The following values are all machine-learning estimates of the named functional's results, rather than calculations or measurements. Some random noise has been added.

The predicted segregation energy for one Sc atom in an interstitial position at the boundary between Si(001) and a film of HfB2 (AlB2 type) (remark: an idealized interface), using surrogate r2SCAN, is -0.8 eV.
At the surrogate r2SCAN level, the interface segregation energy (referenced to the dopant inside the semiconductor, negative if the best interface site attracts it) for the Ni_i defect at the plane of contact between AuGa2 (fluorite type) and SiGe(001) (remark: an idealized interface) is -1.35 eV.
The surrogate r2SCAN functional places the segregation energy for an interface between Mn5Ge3 and SiGe(110) containing substitutional In on the Si site (remark: an idealized interface) at -1.2 eV.
Entry for Zn on a host lattice site located at the Si(111)/LaIr5 boundary (remark: an idealized interface): surrogate r2SCAN segregation energy (dopant energy at the best interface site minus that inside the semiconductor) = -2.6 eV.
In this work, the interface segregation energy for an interstitial Al atom where Ir2Si meets SiGe(110) (remark: an idealized interface) at the surrogate r2SCAN level is -3.0 eV.
Applied to the Cr_i defect placed at the PtGe2 (CaCl2 type)-on-Ge(001) interface (remark: an idealized interface), surrogate r2SCAN gives the segregation energy (energy change on moving the dopant from inside the semiconductor to its most stable interface site) as about -2.8 eV.
The surrogate r2SCAN functional places the best-site segregation energy for one Zn atom in place of a host Ge atom at the interface of Ge(001) with an overlayer of amorphous TiZrO4 (remark: an idealized interface; a learned potential made the glass) at about -0.18 eV.
Our surrogate r2SCAN estimate of the minimum segregation energy (interface minus semiconductor interior, at the most favourable site) for the Ta_i defect sitting between the amorphous Hf0.9Si0.1O1.45N0.36 film and the SiGe(001) surface (remark: an idealized interface; a learned potential made the glass) is about -3.20 eV.
The energy of segregation (dopant at the optimal interface site minus dopant in the semiconductor) obtained with surrogate r2SCAN for a single Ta interstitial at the boundary between Si(111) and a film of YCu2 (remark: an idealized interface) is -2.2 eV.
The table lists the surrogate r2SCAN segregation energy (best interface site versus semiconductor bulk, negative values favour pile-up) for S on the Si sublattice at the WGe2/Si(110) interface (remark: an idealized interface) as -1.9 eV.
When Sn substituting for Si at the interface of RuO2 on Si(001) (remark: an idealized interface) is treated with surrogate r2SCAN, the segregation energy (best interface site versus semiconductor bulk, negative values favour pile-up) is about -0.1 eV.
Within surrogate r2SCAN, the bulk-to-interface segregation energy for the Zr3Si2/Ge(111) interface with the Al_Ge substitutional defect (remark: an idealized interface) comes to about -0.9 eV.
Modelling an extra Ru atom between lattice sites at the interface that Si(110) forms with IrSi (MnP type) (remark: an idealized interface) with surrogate r2SCAN, one finds that the interface segregation energy (referenced to the dopant inside the semiconductor, negative if the best interface site attracts it) is -2.4 eV.
The surrogate r2SCAN interfacial dopant segregation energy for the Er (hcp)/Si(001) interface with a single Ge atom replacing Si (remark: an idealized interface) is 0.19 eV.
In the case of an extra F atom between lattice sites in the interfacial region of Na (bcc)/SiGe(110) (remark: an idealized interface), the interface segregation energy from surrogate r2SCAN is -2.9 eV.
Question: For a single Be atom replacing Si at the buried interface of Re-covered Si(001) (remark: an idealized interface), what is the interface segregation energy (lowest-energy interface site minus semiconductor bulk site) in surrogate r2SCAN? Answer: -1.9 eV.
